Surrogate-model predictions

We ran ML-estimated r2SCAN+rVV10 on Al$_{3}$Sc(111) on CaF$_{2}$(110) (remark: this method failed a lab check: a work of adhesion's change between two substrates) and found that its work of separation W$_{sep}$ is 0.6 J/m².
When Fm-3m InTe(100) on Fm-3m ScSe(100) is calculated with ML-estimated r2SCAN+rVV10, the work of separation W$_{sep}$ is 0.8 J/m².
When Na(111) on a Pt(111) substrate is calculated with ML-estimated r2SCAN+rVV10, the work of separation W$_{sep}$ is 2.2 J/m².
We ran ML-estimated r2SCAN+rVV10 on Fm-3m VN(100) on P63/mmc ZrNi3(10-10) and found that its work of separation W$_{sep}$ is 2.7 J/m².
When Ni(001) on LaAlO$_{3}$(10$\bar{1}$0) is calculated with ML-estimated r2SCAN+rVV10 (remark: this method failed a lab check: a work of adhesion's change between two substrates), the work of separation W$_{sep}$ is 1.5 J/m².
When Fe$_{3}$Si(100) on a GdSb(100) substrate is calculated with ML-estimated r2SCAN+rVV10, the work of separation W$_{sep}$ is 2.7 J/m².
When Cmcm TiSi2(021) on Pm-3m TmMg(110) is calculated with ML-estimated r2SCAN+rVV10, the work of separation W$_{sep}$ is 2.8 J/m².
When AuSn(0001) on a Ti$_{3}$Se$_{4}$(10$\bar{1}$0) substrate is calculated with ML-estimated r2SCAN+rVV10, the work of separation W$_{sep}$ is 1.3 J/m².
We ran ML-estimated r2SCAN+rVV10 on MoP(10$\bar{1}$0) on an Ag$_{2}$MoO$_{4}$(110) substrate (remark: this method failed a lab check: work of separation) and found that its work of separation W$_{sep}$ is 1.4 J/m².
We ran ML-estimated r2SCAN+rVV10 on C2/m TiO(001) on Pnma Mg2SiO4(100) (remark: this method failed a lab check: work of separation) and found that its work of separation W$_{sep}$ is 1.5 J/m².
When NiS(10$\bar{1}$1) on a Ti$_{5}$Te$_{4}$(110) substrate is calculated with ML-estimated r2SCAN+rVV10, the work of separation W$_{sep}$ is 0.9 J/m².
When body-centered cubic W(110) on a ScTe(10$\bar{1}$1) substrate is calculated with ML-estimated r2SCAN+rVV10, the work of separation W$_{sep}$ is 2.8 J/m².
When Pmmn Ag3Sn(001) on P6/mmm TiB2(10-12) is calculated with ML-estimated r2SCAN+rVV10, the work of separation W$_{sep}$ is 2.4 J/m².
We ran ML-estimated r2SCAN+rVV10 on CoSn$_{2}$(101) on a Ta$_{3}$B$_{2}$(100) substrate and found that its work of separation W$_{sep}$ is 3.1 J/m².
When YAg(110) on a SmSF(001) substrate is calculated with ML-estimated r2SCAN+rVV10 (remark: this method failed a lab check: work of separation), the work of separation W$_{sep}$ is 1.8 J/m².
When CaSO$_{4}$(001) on a Li$_{2}$CeP$_{2}$(0001) substrate is calculated with ML-estimated r2SCAN+rVV10, the work of separation W$_{sep}$ is 0.4 J/m².
We ran ML-estimated r2SCAN+rVV10 on TbTe(100) on a TiN(100) substrate and found that its work of separation W$_{sep}$ is 0.9 J/m².
We ran ML-estimated r2SCAN+rVV10 on Ba$_{2}$OTe(001) on a BaHBr(001) substrate and found that its work of separation W$_{sep}$ is 0.2 J/m².
We ran ML-estimated r2SCAN+rVV10 on Pnma MgB4(100) on P212121 BaSiO3(001) and found that its work of separation W$_{sep}$ is 1 J/m².
When YPd$_{3}$(110) on a FeNi$_{3}$(110) substrate is calculated with ML-estimated r2SCAN+rVV10, the work of separation W$_{sep}$ is 3.4 J/m².
When Cu$_{2}$CdGeSe$_{4}$(001) on a LaYO$_{3}$(100) substrate is calculated with ML-estimated r2SCAN+rVV10, the work of separation W$_{sep}$ is 0.8 J/m².
When Rh(111) on a NbPd$_{3}$(101) substrate is calculated with ML-estimated r2SCAN+rVV10, the work of separation W$_{sep}$ is 5.4 J/m².
When Ag(001) on B-ended ScB2(0001) (aluminium diboride structure) is calculated with ML-estimated r2SCAN+rVV10 (remark: this method has passed no lab check, and failed one on pairs that react), the work of separation W$_{sep}$ is 2.9 J/m².
We ran ML-estimated r2SCAN+rVV10 on PdAs$_{2}$(110) on a hexagonal C(0001) substrate and found that its work of separation W$_{sep}$ is 0.3 J/m².